Estimated by a model fitted to DFT

| Formula | Method | Remark | Result |
|---|---|---|---|
| hexagonal InN(10-10) on an orthorhombic PdS2(001) substrate | surrogate r2SCAN+rVV10 | - | work of separation (WoS) 0.74 J/m^2 |
| F-43m InP(110) on Pna21 ZnCl2(010) | surrogate r2SCAN+rVV10 | - | work of separation (WoS) 0.72 J/m^2 |
| delafossite PtCoO2(0001) on a hexagonal HfB2(0001) substrate | surrogate r2SCAN+rVV10 | - | work of separation (WoS) 7.43 J/m^2 |
| interface between Ni(111) and Ti-terminated Ti2SnC(0001) | surrogate r2SCAN+rVV10 | this method has passed no lab check, and failed one on pairs that react | interfacial cleavage energy 5.29 J/m^2 |
| fcc Cu(100) on an anti-ThCr2Si2-type Gd2BiO2(103) substrate | surrogate r2SCAN+rVV10 | - | work of separation (WoS) 1.52 J/m^2 |
| zinc-blende AlSb(100) on a hexagonal MoTe2(0001) substrate | surrogate r2SCAN+rVV10 | - | work of separation (WoS) 0.31 J/m^2 |
| hexagonal WB2(0001) on a rhombohedral RbHoS2(0001) substrate | surrogate r2SCAN+rVV10 | this method failed a lab check: work of separation | work of separation (WoS) 0.53 J/m^2 |
| interface between NiAl(110) and diamond-structured C(110) | surrogate r2SCAN+rVV10 | this method failed its lab check | interfacial cleavage energy 3.75 J/m^2 |
| tetragonal Ni2B(211) on a hexagonal NbSi2(0001) substrate | surrogate r2SCAN+rVV10 | - | work of separation (WoS) 4.3 J/m^2 |
| Fm-3m Co2FeAl(111) on P-6m2 InSe(0001) | surrogate r2SCAN+rVV10 | this method failed a lab check: work of separation | work of separation (WoS) 1.39 J/m^2 |
| antiperovskite Ti3AlN(110) on a cubic V3Sb(110) substrate | surrogate r2SCAN+rVV10 | - | work of separation (WoS) 5.46 J/m^2 |
| cubic RuAl(111) on a rhombohedral GeTe(11-20) substrate | surrogate r2SCAN+rVV10 | this method failed a lab check: work of separation | work of separation (WoS) 3.52 J/m^2 |
| orthorhombic CrB(010) on a hexagonal Ti(10-10) substrate | surrogate r2SCAN+rVV10 | - | work of separation (WoS) 5.65 J/m^2 |
| hexagonal ZrB2(11-20) on a marcasite-type CuSe2(010) substrate | surrogate r2SCAN+rVV10 | - | work of separation (WoS) 1.98 J/m^2 |
| cubic LuRh2(110) on a fcc Ag(110) substrate | surrogate r2SCAN+rVV10 | - | work of separation (WoS) 3.09 J/m^2 |
| α-Pt2Si(100) on a bcc Na(111) substrate | surrogate r2SCAN+rVV10 | - | work of separation (WoS) 1.91 J/m^2 |